Calculated results with some random noise added

compound	space group	case	functional	remark	result
monoclinic HfO2	-	first-neighbour pair formed by a single C atom replacing O and C on the O sublattice	approximate HSE06	C_O–C_O(+4) has rearranged away from the named sites; a level of C_O–C_O may be missing	transition level above valence band (+4/+2) 1.95 eV
HfZrO4	Pc	W at a site normally held by Hf and a single Mg atom replacing Hf on neighbouring sites, an ordered alloy	approximate HSE06	-	transition level above valence band (-1/-2) 4.45 eV
θ-Al2O3	-	Si_Al-V_Al pair with charge -2	approximate r2SCAN	-	migration barrier (along [0 1 0]) 3.5 eV
4H-SiC	P63mc	O on the C sublattice next to a single Mg atom replacing Si	approximate HSE06	-	pair binding energy (Mg_Si(-1) + O_C(+2) → Mg_Si–O_C(+1)) 2.7 eV
wurtzite AlN	-	N vacancy beside Sc in place of one Al atom	approximate HSE06	-	complex binding energy, Sc_Al(0) + v_N(+2) → Sc_Al–v_N(+2) 0.4 eV